Estimated by a model fitted to DFT

{"formula": "β-W(110) on top of MoP(101̄1)", "xc": "ML-estimated r2SCAN+rVV10", "work of separation W_sep [J/m^2]": 4.41}
{"formula": "Na(110) on top of PdTe(101̄1)", "xc": "ML-estimated r2SCAN+rVV10", "work of separation W_sep [J/m^2]": 1.31}
{"formula": "TaNi₂(112) on top of Ni(100)", "xc": "ML-estimated r2SCAN+rVV10", "work of separation W_sep [J/m^2]": 4.72}
{"formula": "Pt₂Ge₃(100) on top of AgAlTe₂(103)", "xc": "ML-estimated r2SCAN+rVV10", "remark": "this method failed a lab check: work of separation", "work of separation W_sep [J/m^2]": 1.51}
{"formula": "F-43m GaSb(110) on R-3m CuRhO2(10-14)", "xc": "ML-estimated r2SCAN+rVV10", "work of separation W_sep [J/m^2]": 1.43}
{"formula": "cubic TaN(100) on top of AuSn(101̄1)", "xc": "ML-estimated r2SCAN+rVV10", "work of separation W_sep [J/m^2]": 1.83}
{"formula": "LiPd(101̄0) on top of ZnSnP₂(110)", "xc": "ML-estimated r2SCAN+rVV10", "remark": "this method failed a lab check: work of separation", "work of separation W_sep [J/m^2]": 2.36}
{"formula": "Im-3m Na(110) on P4132 Ta3Al2C(100)", "xc": "ML-estimated r2SCAN+rVV10", "work of separation W_sep [J/m^2]": 1.51}
{"formula": "YAg(110) on top of ZrW₂(110)", "xc": "ML-estimated r2SCAN+rVV10", "work of separation W_sep [J/m^2]": 3.19}
{"formula": "CsH(110) on top of Sr₂B₂O₅(001)", "xc": "ML-estimated r2SCAN+rVV10", "work of separation W_sep [J/m^2]": 0.47}
{"formula": "TbHg(100) on top of CuCrO₂(11̄02)", "xc": "ML-estimated r2SCAN+rVV10", "remark": "this method failed a lab check: work of separation", "work of separation W_sep [J/m^2]": 2.45}
{"formula": "V(111) on top of cubic ZrO₂(110)", "xc": "ML-estimated r2SCAN+rVV10", "remark": "this method failed a lab check: work of separation", "work of separation W_sep [J/m^2]": 3.01}
{"formula": "Cr₂AlC(0001) on top of Er₂O₂Se(0001)", "xc": "ML-estimated r2SCAN+rVV10", "remark": "this method failed a lab check: work of separation", "work of separation W_sep [J/m^2]": 2.1}
{"formula": "NiB(010) on top of NiO(100)", "xc": "ML-estimated r2SCAN+rVV10", "remark": "this method failed a lab check: work of separation", "work of separation W_sep [J/m^2]": 2.16}
{"formula": "V₂AlC(101̄0) on top of Ag₃AsSe₃(112̄0)", "xc": "ML-estimated r2SCAN+rVV10", "remark": "this method failed a lab check: work of separation", "work of separation W_sep [J/m^2]": 1.33}
{"formula": "PtCoO₂(011̄2) on top of SrN₆(001)", "xc": "ML-estimated r2SCAN+rVV10", "remark": "this method failed a lab check: work of separation", "work of separation W_sep [J/m^2]": 0.76}